{"formula": "BiScWS6", "sg": "I4/m", "case": "(130) surface, from the bulk band edges", "xc": "ML-hybrid DFT (HSE06)", "E_vac − E_VBM [eV]": 6.39}
{"formula": "CaLaBi", "sg": "I4/mmm", "xc": "ML-r2SCAN+rVV10", "modulus of rigidity (G) [GPa]": 27.4}